Neural-network predictions for possibly hypothetical materials.

We ran ML-r²SCAN+rVV10 on Cmcm Pd3S(001) on Immm LiC(101) (remark: this method failed a lab check) and found that its work per unit area to separate the interface into two free surfaces is 1.32 J/m².

When tetragonal TiSb2(101) covered by oP10-CrB4(001), coincidence cell 2 is calculated with ML-r²SCAN+rVV10 (remark: this method failed a lab check), the work per unit area to separate the interface into two free surfaces is 2.51 J/m².

When tetragonal CuGaS2(110) covered by hexagonal ZnO(0001)A is calculated with ML-r²SCAN+rVV10 (remark: this method failed a lab check), the work per unit area to separate the interface into two free surfaces is 1.29 J/m².

We ran ML-r²SCAN+rVV10 on B1 HoS(100) covered by 3C-Ag(110) (remark: this method failed a lab check) and found that its work per unit area to separate the interface into two free surfaces is 1.45 J/m².

When tetragonal Ba2HfS4(001) covered by hexagonal TaB2(10-12) is calculated with ML-r²SCAN+rVV10 (remark: this method failed a lab check), the work per unit area to separate the interface into two free surfaces is 1.49 J/m².

When fcc Cu(100) covered by rhombohedral double perovskite Ba2BiSbO6(10-14), coincidence cell 2 is calculated with ML-r²SCAN+rVV10 (remark: this method failed a lab check), the work per unit area to separate the interface into two free surfaces is 1.48 J/m².

When I4/mmm MoSi2(001) on Fm-3m CoSi2(110) is calculated with ML-r²SCAN+rVV10 (remark: this method failed a lab check), the work per unit area to separate the interface into two free surfaces is 3.38 J/m².

We ran ML-r²SCAN+rVV10 on antifluorite K2S(111) covered by orthorhombic CuSe2(010) (remark: this method failed a lab check) and found that its work per unit area to separate the interface into two free surfaces is 0.31 J/m².

We ran ML-r²SCAN+rVV10 on tetragonal Ba3In2O6(001) covered by cubic ZnSe(100), coincidence cell 2 (remark: this method failed a lab check) and found that its work per unit area to separate the interface into two free surfaces is 0.91 J/m².

We ran ML-r²SCAN+rVV10 on hexagonal InN(0001)A covered by trigonal Ge2Sb2Te5(0001) (remark: this method failed a lab check) and found that its work per unit area to separate the interface into two free surfaces is 1.14 J/m².

We ran ML-r²SCAN+rVV10 on layered perovskite Ca3Ti2O7(110) covered by 3C-Ag(111) (remark: this method failed a lab check) and found that its work per unit area to separate the interface into two free surfaces is 0.70 J/m².

We ran ML-r²SCAN+rVV10 on tetragonal Pd4S(100) covered by orthorhombic Pd2B(101) (remark: this method failed a lab check) and found that its work per unit area to separate the interface into two free surfaces is 3.33 J/m².

When cubic ScAs(100) covered by orthorhombic Rb2PtS2(011) is calculated with ML-r²SCAN+rVV10 (remark: this method failed a lab check), the work per unit area to separate the interface into two free surfaces is 0.40 J/m².

When cubic CaTe(100) covered by hexagonal LiPd(10-10) is calculated with ML-r²SCAN+rVV10 (remark: this method failed a lab check), the work per unit area to separate the interface into two free surfaces is 1.23 J/m².

When I4/mmm ZrH2(101) on R-3m CdCN2(01-12) is calculated with ML-r²SCAN+rVV10 (remark: this method failed a lab check), the work per unit area to separate the interface into two free surfaces is 1.10 J/m².

We ran ML-r²SCAN+rVV10 on tetragonal AgYTe2(100) covered by hexagonal Sr(10-11), coincidence cell 2 (remark: this method failed a lab check) and found that its work per unit area to separate the interface into two free surfaces is 1.39 J/m².